* Ni₂Ga₃–ZnTe(001) interface: ML-DFT-r2SCAN areal energy density of the interface 1.13 J/m²
* Ca₃Si₇Au₂ (space group R3̄m, rhombohedral): ML-DFT-r2SCAN bulk elastic modulus 81 GPa
* Al2Se3 (space group Cc), Zn on Al's site, in the growth that favours it most: ML-r2SCAN with HSE06 band edges (remark: further charges may be stable) midgap formation energy -0.06 eV
* Rh₄Zn₃Sn (space group P4/mmm, tetragonal): ML-DFT-r2SCAN shear modulus 87 GPa
* amorphous Ga₀.₈Sc₀.₂O₁.₅ on InGaAs₂: ML-r2SCAN with hybrid band edges (remark: a learned potential made the glass; this method failed a lab check) electron barrier height 1.18 eV
* TmAu(100) [Pm3̄m]/Se(101̄0) [P3₁21]: ML-r2SCAN+rVV10 (remark: this method failed a lab check) W_sep 4.40 J/m²
* amorphous Nb₀.₉La₀.₁O₂.₄ on MoS₂ monolayer: ML-r2SCAN with hybrid band edges (remark: a learned potential made the glass; this method failed a lab check) electron barrier height 0.60 eV
* BaHg₂Bi (space group Fm3̄m, cubic): ML-DFT-r2SCAN ħω_p 5.10 eV